Crystal  Method  Remark  Result
In$_{0.8125}$Al$_{0.125}$Ga$_{0.0625}$As/In$_{0.6875}$Ga$_{0.3125}$P heterojunction, pseudomorphic on In$_{0.25}$Al$_{0.75}$As(001)  ML-HSE06+SOC  this method failed a lab check  CBO (In$_{0.6875}$Ga$_{0.3125}$P − In$_{0.8125}$Al$_{0.125}$Ga$_{0.0625}$As) 0.40 eV
In$_{0.6875}$Al$_{0.3125}$P/In$_{0.4375}$Ga$_{0.5625}$As$_{0.75}$Sb$_{0.25}$ heterojunction, pseudomorphic on InP(001)  ML-HSE06+SOC  this method failed a lab check  CBO (In$_{0.4375}$Ga$_{0.5625}$As$_{0.75}$Sb$_{0.25}$ − In$_{0.6875}$Al$_{0.3125}$P) -0.62 eV
AlAs$_{0.25}$P$_{0.75}$/cadmium sulfide heterojunction, pseudomorphic on GaAs(001)  ML-HSE06+SOC  this method failed a lab check  CBO (CdS − AlAs$_{0.25}$P$_{0.75}$) -0.56 eV
Zn$_{0.4375}$Cd$_{0.5625}$S/In$_{0.5}$Al$_{0.5}$As$_{0.125}$P$_{0.875}$ heterojunction, pseudomorphic on GaAs(001)  ML-HSE06+SOC  this method failed a lab check  CBO (In$_{0.5}$Al$_{0.5}$As$_{0.125}$P$_{0.875}$ − Zn$_{0.4375}$Cd$_{0.5625}$S) 0.54 eV